## bcc molybdenum, Nb in dilute solid solution
ML-DFT (r2SCAN) results
enthalpy of dissolution of the solute from its elemental form: -0.5 eV

## ω-hafnium metal, Ni in dilute solid solution
ML-DFT (r2SCAN) results
enthalpy of dissolution of the solute from its elemental form: 0.7 eV